Ba6Rh2Te in P-31m, trigonal, (0001) surface / ML-r2SCAN / surface energy σ 0.26 J m⁻²